# Approximate values from a learned model

With an ML model of a dielectric-dependent hybrid + SOC, we obtain for a NaSbO3/LaGaO3 heterostructure, strained to BaZr0.5Sn0.5O3 (001) (remark: this method failed a lab check) a conduction-band edge of the second layer above that of the first layer of 3.0 eV.

With ML-DFT (PBEsol), we obtain for Au2Sr2Ba3 [No. 12] a resistivity ρ at 300 K of 66 uOhm cm.

Calculations on MnMgAs2O6 [No. 15] with ML-hybrid DFT (HSE06) yield an electronic contribution to the dielectric constant of 3.3.

With ML-hybrid DFT (HSE06), we obtain for amorphous Ga22Sb16Te62 (remark: a learned potential made the glass) an estimated band gap Eg excluding band-tail states of 1.5 eV.

Calculations on Ca8Cu2Ge2S11 [P2/m] with ML-r²SCAN+rVV10 yield an electron effective mass m* of 0.5 m_0.

With ML-r²SCAN+rVV10, we obtain for UK2Cl6 [No. 12] a hole effective mass mp* of 20 m_0.

With ML-DFT (r2SCAN), we obtain for Zn41C39 [No. 8] a formation energy per atom of 0.1 eV atom⁻¹.

With ML-r²SCAN with HSE06's shift, we obtain for Al0.72Sr0.14K0.14O1.29 glass (remark: a learned potential made the glass; this method failed a lab check) an estimated Tauc bandgap Eg of 5.2 eV.